Estimates for ideal, clean interfaces

We ran ML-estimated r²SCAN+rVV10 on a film of hexagonal La(0001) on trigonal SrMg2N2(0001) (remark: this method failed a lab check: work of separation) and found that its separation work is 1.29 J/m2.

When Pb(001) on B-terminated VB2(0001) is calculated with ML-estimated r²SCAN+rVV10 (remark: this method has passed no lab check, and failed one on pairs that react), the ideal work of separation (W_sep) is 1.55 J/m2.

We ran ML-estimated r²SCAN+rVV10 on Pbca HfO2(011) on P4/mbm KAlF4(102) and found that its separation work is 0.82 J/m2.

When Pnma PdSi(101) on P63/mmc Ru2B3(10-10) is calculated with ML-estimated r²SCAN+rVV10, the separation work is 3.12 J/m2.

We ran ML-estimated r²SCAN+rVV10 on a film of tetragonal Hf2Ge(112) on cubic Fe(110) and found that its separation work is 3.8 J/m2.

When a film of tetragonal Mo2B(211) on tetragonal Pt2Si(112) is calculated with ML-estimated r²SCAN+rVV10, the separation work is 3.82 J/m2.

When a film of tetragonal Cu2HgGeS4(103) on hexagonal MoS2(0001) is calculated with ML-estimated r²SCAN+rVV10, the separation work is 0.27 J/m2.

We ran ML-estimated r²SCAN+rVV10 on a film of orthorhombic Zn2PN3(100) on cubic Cu3NbS4(110) and found that its separation work is 0.8 J/m2.

We ran ML-estimated r²SCAN+rVV10 on a film of hexagonal Ta3AlC2(0001) on cubic Mo(110) and found that its separation work is 5.53 J/m2.

We ran ML-estimated r²SCAN+rVV10 on P63/mmc V2GaC(0001) on P42/mnm MoO2(001) and found that its separation work is 3.74 J/m2.

We ran ML-estimated r²SCAN+rVV10 on a film of cubic Ac(100) on tetragonal SrHBr(001) (remark: this method failed a lab check: work of separation) and found that its separation work is 0.35 J/m2.

When a film of cubic BaF2(111) on cubic BeSe(111)A is calculated with ML-estimated r²SCAN+rVV10, the separation work is 0.68 J/m2.

When Ca(111) on Ta-terminated TaB2(0001) is calculated with ML-estimated r²SCAN+rVV10 (remark: this method has passed no lab check, and failed one on pairs that react), the ideal work of separation (W_sep) is 2.14 J/m2.

When a film of tetragonal In(001) on tetragonal PbBrF(001) is calculated with ML-estimated r²SCAN+rVV10 (remark: this method failed a lab check: work of separation), the separation work is 0.25 J/m2.

When P-6m2 ZrTe(11-20) on Pm-3m SmRh(100) is calculated with ML-estimated r²SCAN+rVV10, the separation work is 2.83 J/m2.

When a film of cubic YPt3(100) on orthorhombic LaYO3(100) is calculated with ML-estimated r²SCAN+rVV10 (remark: this method failed a lab check: work of separation), the separation work is 1.69 J/m2.